IrTe2/ML PtS2 contact by ML-r²SCAN+rVV10 -> work of separation without relaxation 0.33 J/m²
rubidium magnesium trifluoride (RbMgF3) [R3m] by ML-r²SCAN+U -> G-modulus 39.0 GPa
CdIn4As4Te [Imm2] by ML-HSE06+D3 -> estimated E_gap 0.50 eV
CuBSi2As4 [I-4] by ML-hybrid DFT (HSE06) -> estimated E_gap 1.05 eV
MoRu6Zn5 (010) [Cmmm] by an ML model of the study of adsorption in HSE06 (starting from r²SCAN's structures) -> DFT-HSE06 adsorption energy of atomic carbon 1.97 eV
V2O3(SeO4)2 [C2/c], Mo on V's site by ML-hybrid DFT (HSE06) (remark: further charges may be stable) -> (+/0) charge transition level above the VBM 2.51 eV
amorphous (Al2O3)0.331(CaO)0.446(B2O3)0.108(SiO2)0.115 by ML-r²SCAN+rVV10 (remark: a learned potential made the glass) -> Young's modulus (Y) 85 GPa
Zr8CoAg3 [P4/mmm] by ML-DFT (r2SCAN) -> bulk modulus K 109 GPa
Y4PdGa3 [Pmm2] by ML-DFT (r2SCAN) -> bulk modulus K 73 GPa
Ca2NiAg (140) [Pnma] by ML-DFT (r2SCAN) -> surface energy γ 0.72 J/m²
junction between Ge and AlGaAs (Al content 31.25%) (substrate: ZnSe(001)) by ML-HSE06 + SOC (remark: this method failed a lab check) -> valence band offset Ev(Ge) − Ev(Al0.3125Ga0.6875As) 0.79 eV
ZrRu/AlP(001) Schottky junction by ML-DFT (r2SCAN) -> specific interfacial energy 0.84 J/m²
PdSnS (0001) [R-3m] by ML-DFT (r2SCAN) -> E_vac − EF 5.13 eV
dialuminum tritelluride (Al2Te3) [P61], lanthanum dopant on an aluminum site by ML-r²SCAN with HSE06 band edges (remark: further charges may be stable) -> (0/-) charge transition level above the VBM 1.82 eV
Ti2CrPd (101) [P4/mmm] by ML-DFT (r2SCAN) -> E_vac − EF 3.75 eV
MnIr(101) on top of rhombohedral MgGeN2(01-12) by ML-r²SCAN+rVV10 (remark: this method failed a lab check) -> interfacial work of separation 2.44 J/m²